Estimates for ideal, clean interfaces

- tetragonal Ga$_{2}$Te$_{5}$(100) grown on cubic Li$_{3}$Sb(111): ML-predicted r²SCAN+rVV10 work of separation W$_{sep}$ 0.54 J m-2
- rhombohedral RbYS$_{2}$(11$\bar{2}$0) grown on rhombohedral KDyS$_{2}$(0001): ML-predicted r²SCAN+rVV10 work of separation W$_{sep}$ 0.41 J m-2
- C40 TaGe$_{2}$(10$\bar{1}$0) grown on tetragonal W$_{5}$Si$_{3}$(110): ML-predicted r²SCAN+rVV10 work of separation W$_{sep}$ 3.6 J m-2
- orthorhombic ScGe(001) grown on L12 VRh$_{3}$(100): ML-predicted r²SCAN+rVV10 work of separation W$_{sep}$ 3.59 J m-2
- interface between Ce(001) and baddeleyite-type HfO$_{2}$($\bar{1}$11): ML-predicted r²SCAN+rVV10 (remark: this method failed a lab check: a work of adhesion's change between two substrates) work of separation W$_{sep}$ 1.83 J m-2
- pyrite-type PdSb$_{2}$(111) grown on MAX-phase V$_{2}$GaC(0001): ML-predicted r²SCAN+rVV10 work of separation W$_{sep}$ 3.33 J m-2
- cubic SrMg(110) grown on loellingite FeAs$_{2}$(010): ML-predicted r²SCAN+rVV10 (remark: this method failed a lab check: work of separation) work of separation W$_{sep}$ 1.7 J m-2
- tetragonal Ta$_{2}$Se(001) grown on cubic PrN(100): ML-predicted r²SCAN+rVV10 (remark: this method failed a lab check: work of separation) work of separation W$_{sep}$ 0.57 J m-2
- ilmenite-type CaSnO$_{3}$(01$\bar{1}$2) grown on tetragonal RbN$_{3}$(112): ML-predicted r²SCAN+rVV10 work of separation W$_{sep}$ 0.69 J m-2
- Pm-3m ThTe(111) on P63/mmc Os(10-11): ML-predicted r²SCAN+rVV10 work of separation W$_{sep}$ 3.88 J m-2
- rhombohedral InSe(0001) grown on orthorhombic Ba$_{2}$ZnSb$_{2}$(011): ML-predicted r²SCAN+rVV10 work of separation W$_{sep}$ 0.32 J m-2
- trigonal SnSe$_{2}$(0001) grown on cubic K$_{2}$O(111): ML-predicted r²SCAN+rVV10 work of separation W$_{sep}$ 0.45 J m-2